Machine-learning estimates for possibly hypothetical materials (not simulated directly):

Within ML-r2SCAN+rVV10, the F4̄3m TmNiSb (110)/Pnma Sr₂Sn (001) interface (remark: this method failed a lab check) is found to have a W_sep of 1.42 J m⁻².

Within ML-r2SCAN+rVV10, the P4̄3m Cu₃TaSe₄ (110)/Fm3̄m Mg₂Sn (110) interface (remark: this method failed a lab check) is found to have a W_sep of 0.83 J m⁻².

Within ML-r2SCAN+rVV10 with HSE06 band edges, P4/nmm ThOSe(001) on Fm-3m RbBr(100) is found to have a band offset VBM(ThOSe) − VBM(RbBr) of 0.90 eV.

The (1 0 1) facet of Zn₃Ag₂Mg₂ (space group C2/m) was studied in ML-r2SCAN, where its work function Φ equals 4.11 eV.

the InₓAl₁₋ₓN (x = 0.1875)/In₀.₂₅Al₀.₃₇₅Ga₀.₃₇₅N heterojunction, (0001) orientation, at the in-plane lattice constant of GaN was studied in ML-HSE06 + SOC (remark: this method failed a lab check), where its band offset CBM(In₀.₂₅Al₀.₃₇₅Ga₀.₃₇₅N) − CBM(In₀.₁₈₇₅Al₀.₈₁₂₅N) equals -0.59 eV.

The (1 0 1) facet of Al₃Ru₄Si (space group P4/mmm) was studied in ML-r2SCAN, where its surface energy σ equals 2.70 J m⁻².

monolayer SnS2 on PdTe2 was studied in ML-r2SCAN+rVV10 with HSE06 band edges (remark: this method failed a lab check), where its Φ_Bn equals 0.26 eV.

PtMn₂Mg₂LiO₇ (space group P1̄) was studied in ML-r2SCAN+U (remark: without LO-TO splitting), where its highest Γ-point phonon frequency equals 642 cm^-1.

BaYAlS4 (space group P21/m) was studied in ML-r2SCAN+rVV10, where its elastic shear modulus equals 23.0 GPa.

Nb on Gd's site in KGdCuO3 (space group P21/m) (in the growth that favours it most) was studied in ML-r2SCAN+rVV10 with HSE06 band edges (remark: further charges may be stable), where its formation energy (E_F = E_g/2) equals 2.12 eV.

amorphous Si13Se78Te9 was studied in ML-r2SCAN with HSE06's shift (remark: a learned potential made the glass; this method failed a lab check), where its predicted Tauc gap equals 1.36 eV.

amorphous Zr68Hf15La10Si7 oxynitride with 40% N was studied in ML-r2SCAN with HSE06's shift (remark: a learned potential made the glass; this method failed a lab check), where its predicted Tauc gap equals 3.30 eV.